Estimates, from a fitted model

For each compound: ML-estimated Debye temperature [kelvin]; ML-estimated thermal conductivity [W/(m K)]; ML-estimated highest phonon frequency [THz]; ML-estimated volume per atom [Å³]; ML-estimated bulk modulus [GPa]
CeMnSb is 232 2.4 6.27 24.7 58
BaCo1.9Rb0.1P2 is 353 17 11.2 18.73 78
Sr0.3Ca0.7PPd3 is 235 16 10.2 17.02 114
Re2Mo4Si8 is 581 23 13.6 13.61 225
Pb0.92Sn0.3Se0.7Te0.08 is 161 0.60 3.85 29.5 43.7
LaSi2Sn4Rh is 261 13 9.75 22.5 83
Zn0.92Zr4Sb7.6Sn4.4 is 261 11 6.40 24.7 72
TiCo5 is 444 27 9.41 11.83 185
MnRhSb3 is 233 2.7 6.88 22.1 84
CuMg2YO4 (space group F-43m) is 548 4.1 20.0 11.99 134
Dy3Ga0.4Gd0.1GeS7 is 292 1.1 12.4 21.4 72
Ge2Bi is 193 10 5.77 24.8 53
AgTe4 is 163 6.5 4.77 29.6 38.1
Ca0.05Zn0.95Sb2O4 is 249 1.7 21.2 15.48 45.4
ZnIr6P4 (space group P-6m2) is 291 13 13.4 13.94 244
KBi is 127 4.2 3.97 39.1 16.6
AlMgAu is 274 44 9.37 17.67 90
Eu0.95Zn2As0.02P1.98 is 328 4.0 8.61 20.4 66
NbSiBr is 271 10 13.9 20.7 41.6
ScPdC (space group F-43m) is 361 15 23.1 13.59 167
CaSiPt2 (space group P6_3/mmc) is 249 23 10.7 18.11 130
Si2Rh is 391 42 10.4 14.69 183
H3GaCN (space group P6_3/mmc) is 294 2.6 85.7 11.38 14.2
Nb3AsSe9Ge3 is 234 1.4 10.1 22.4 51
Ca0.14Sr0.86Pd3P (space group I41md) is 230 16 9.87 17.85 108
Ca2CuTe0.1Mo0.9O6 is 452 2.0 24.5 12.06 119
ScV2In4 is 308 11 8.08 19.51 91
Sr2Zr2B5Pd7 is 316 14 18.2 14.96 142
Sc3MnF11 is 455 3.3 18.3 14.13 82
Ni2AlGe is 329 29 8.97 12.01 160
Zr3InN2 (space group P6_3/mmc) is 426 10 15.4 15.33 177
HoSn6Se6 is 209 1.5 5.30 26.9 46.2